According to ML-r²SCAN+rVV10, CuAu(101) on top of TiSi-terminated pentatitanium trisilicide (0001) (remark: this method failed a lab check) has a reversible work per unit area to separate the interface into two free surfaces of 2.9 J/m^2.
According to ML-r²SCAN+rVV10, a Fm-3m lanthanum nitride (100)/Pm-3m K₃OI(110) stack (remark: this method failed a lab check) has a work per unit area to separate the interface into two free surfaces of 0.4 J/m^2.
According to ML-r²SCAN+rVV10, C2/c SrGeO3(10-1) on R-3m Y2GeSe4(0001) (remark: this method failed a lab check) has a work per unit area to separate the interface into two free surfaces of 0.4 J/m^2.
At the ML-r2SCAN meta-GGA level, GaAuCu₂ in Pmmn shows a K_0 of 145 GPa.
At the ML-r²SCAN with HSE06 band edges level, a NbIr contact on H-terminated diamond(001) (remark: this method failed a lab check) shows an electron Schottky barrier of 4.5 eV.
At the ML-r²SCAN+rVV10 with HSE06 band edges level, Pnma TiSi(210) on P-3m1 Sm2O2S(01-11) (remark: this method failed a lab check; 4f levels left out) shows an electron Schottky barrier of 1.2 eV.
According to ML-r²SCAN+rVV10 with HSE06 band edges, lead(001) on top of tungsten trioxide (001) has an electron Schottky barrier of 0.3 eV.
At the ML-HSE06 hybrid DFT level, Pb₃Fe₂Sr₄Ra₃Se₁₂ in Cmcm shows a predicted band gap E_g of 1.7 eV.
At the ML-r²SCAN with hybrid band edges level, a film of Ba₀.₆Sc₀.₄N₁.₂ on gallium nitride (remark: a learned potential made the glass; this method failed a lab check) shows a conduction-band offset ΔE_c (Ba₀.₆Sc₀.₄N₁.₂ relative to GaN) of 0.4 eV.
According to ML-r2SCAN meta-GGA, the (0001) surface plane of NbCuO₃ in R-3 has an E_vac − E_VBM of 5.1 eV.
According to ML-r²SCAN with hybrid band edges, a film of P₀.₇Hf₀.₃N₂.₃₅ on gallium nitride (remark: a learned potential made the glass; this method failed a lab check) has a conduction-band offset ΔE_c (P₀.₇Hf₀.₃N₂.₃₅ relative to GaN) of 1.6 eV.
According to ML-r²SCAN with HSE06 band edges, a HfGa₃ contact on H-terminated diamond(001) (remark: this method failed a lab check) has an electron Schottky barrier of 4.9 eV.